Surrogate-model predictions

| crystal | functional | remark | work of separation per unit area [J m⁻²] |
|---|---|---|---|
| Ni(111) [Fm-3m] deposited on SnF4(001) [I4/mmm] | ML-predicted r2SCAN+rVV10 | this method failed a lab check: work of separation | 0.54 |
| ZrRh3(110) [Pm-3m] deposited on MgTe2(110) [Pa-3] | ML-predicted r2SCAN+rVV10 | this method failed a lab check: work of separation | 2.94 |
| Pd3Te2(010) [Cmcm] deposited on PtP2(110) [Pa-3] | ML-predicted r2SCAN+rVV10 | this method failed a lab check: work of separation | 2.08 |
| Pnma IrSi(011) on P42/mnm TiO2(101) | ML-predicted r2SCAN+rVV10 | this method failed a lab check: work of separation | 1.41 |